Within ML-DFT-r2SCAN, amorphous Ti57Se36Y7 oxynitride with 6% N (remark: a learned potential made the glass) is found to have an energy of formation (E_form) of -2.34 eV atom⁻¹.
amorphous La58Ti25As17 oxide was studied in ML-DFT-r2SCAN (remark: a learned potential made the glass), where its energy of formation (E_form) equals -3.23 eV atom⁻¹.
Within ML-DFT-r2SCAN, amorphous Si67Y33 oxide (remark: a learned potential made the glass) is found to have an energy of formation (E_form) of -3.20 eV atom⁻¹.
Within ML-DFT-r2SCAN, amorphous La74Mg23Ta3 oxide (remark: a learned potential made the glass) is found to have an energy of formation (E_form) of -3.24 eV atom⁻¹.
SiLaOx glass (Si:La = 97:3) was studied in ML-DFT-r2SCAN (remark: a learned potential made the glass), where its energy of formation (E_form) equals -2.95 eV atom⁻¹.
Within ML-DFT-r2SCAN, Y0.49Al0.39Si0.12Ox glass (remark: a learned potential made the glass) is found to have an energy of formation (E_form) of -3.44 eV atom⁻¹.
Si-Ta-Al-O-N glass (cation ratio Si:Ta:Al = 61:32:7, N/(N+O) = 0.12) was studied in ML-DFT-r2SCAN (remark: a learned potential made the glass), where its energy of formation (E_form) equals -2.65 eV atom⁻¹.
Si-Al-La-O-N glass (cation ratio Si:Al:La = 48:29:23, N/(N+O) = 0.08) was studied in ML-DFT-r2SCAN (remark: a learned potential made the glass), where its energy of formation (E_form) equals -3.01 eV atom⁻¹.
amorphous Si78Ti22 oxynitride with 40% N was studied in ML-DFT-r2SCAN (remark: a learned potential made the glass), where its energy of formation (E_form) equals -2.11 eV atom⁻¹.
Ge–Si–S glass (33 at.% Ge, 19 at.% Si and 48 at.% S) was studied in ML-r²SCAN+D3 (remark: a learned potential made the glass), where its energy of formation (E_form) equals -0.29 eV atom⁻¹.
Ge–Si–Sb–Te–S glass (18 at.% Ge, 13 at.% Si, 17 at.% Sb, 18 at.% Te and 34 at.% S) was studied in ML-r²SCAN+D3 (remark: a learned potential made the glass), where its energy of formation (E_form) equals -0.23 eV atom⁻¹.
As–Sb–Se glass (34 at.% As, 6 at.% Sb and 60 at.% Se) was studied in ML-r²SCAN+D3 (remark: a learned potential made the glass), where its energy of formation (E_form) equals -0.04 eV atom⁻¹.
Within ML-r²SCAN+D3, amorphous Ga6Sb5Se79S10 (remark: a learned potential made the glass) is found to have an energy of formation (E_form) of -0.02 eV atom⁻¹.
Ga–As–Se–S glass (6 at.% Ga, 54 at.% As, 24 at.% Se and 16 at.% S) was studied in ML-r²SCAN+D3 (remark: a learned potential made the glass), where its energy of formation (E_form) equals -0.06 eV atom⁻¹.
Within ML-DFT-r2SCAN, Si0.62La0.25Al0.13Ox glass (remark: a learned potential made the glass) is found to have an energy of formation (E_form) of -3.16 eV atom⁻¹.
Si–As–Te–Se glass (23 at.% Si, 40 at.% As, 23 at.% Te and 14 at.% Se) was studied in ML-r²SCAN+D3 (remark: a learned potential made the glass), where its energy of formation (E_form) equals 0.00 eV atom⁻¹.
Within ML-DFT-r2SCAN, AlGaTiOx glass (Al:Ga:Ti = 85:8:7) (remark: a learned potential made the glass) is found to have an energy of formation (E_form) of -3.05 eV atom⁻¹.
Within ML-DFT-r2SCAN, Mg0.39Al0.36Si0.14Ti0.11Ox glass (remark: a learned potential made the glass) is found to have an energy of formation (E_form) of -3.03 eV atom⁻¹.
Se–S glass (88 at.% Se and 12 at.% S) was studied in ML-r²SCAN+D3 (remark: a learned potential made the glass), where its energy of formation (E_form) equals 0.08 eV atom⁻¹.
amorphous As79Mg21 oxide was studied in ML-DFT-r2SCAN (remark: a learned potential made the glass), where its energy of formation (E_form) equals -2.05 eV atom⁻¹.
Within ML-r²SCAN+D3, silicon-tellurium glass (30 at.% Si and 70 at.% Te) (remark: a learned potential made the glass) is found to have an energy of formation (E_form) of 0.02 eV atom⁻¹.
amorphous Si13In17S70 was studied in ML-r²SCAN+D3 (remark: a learned potential made the glass), where its energy of formation (E_form) equals -0.54 eV atom⁻¹.
Ge–As–Sb–Te–Se glass (3 at.% Ge, 27 at.% As, 19 at.% Sb, 9 at.% Te and 42 at.% Se) was studied in ML-r²SCAN+D3 (remark: a learned potential made the glass), where its energy of formation (E_form) equals -0.05 eV atom⁻¹.
amorphous Si20As12Te68 was studied in ML-r²SCAN+D3 (remark: a learned potential made the glass), where its energy of formation (E_form) equals 0.06 eV atom⁻¹.